Estimates for ideal, clean interfaces

I4/mcm Mo₅Si₃(100) deposited on Fm3̄m Ir(111) | ML-r2SCAN+rVV10 | work of separation: 5.02 J/m²
Fm3̄m TbAs(100) deposited on C2/m Y₂Si₂O₇(110) | ML-r2SCAN+rVV10 (remark: this method failed a lab check: work of separation) | work of separation: 0.9 J/m²
Fd-3m Bi2Ir2O7(110) on Fm-3m KI(110) | ML-r2SCAN+rVV10 (remark: this method failed a lab check: work of separation) | work of separation: 0.7 J/m²
Pm-3m HfRu(100) on Im-3m Mo(111) | ML-r2SCAN+rVV10 | work of separation: 5.11 J/m²
Pna21 ZnCl2(100) on I4/mmm Cs2HgO2(001) | ML-r2SCAN+rVV10 | work of separation: 0.29 J/m²
Pm3̄m TmIn₃(110) deposited on Pm3̄m AuZn(100) | ML-r2SCAN+rVV10 | work of separation: 2.3 J/m²
F-43m InSb(100) on Fd-3m Ge(100) | ML-r2SCAN+rVV10 | work of separation: 1.25 J/m²
P2₁/m MoTe₂(001) deposited on F4̄3m ScNiSb(110) | ML-r2SCAN+rVV10 (remark: this method failed a lab check: work of separation) | work of separation: 0.83 J/m²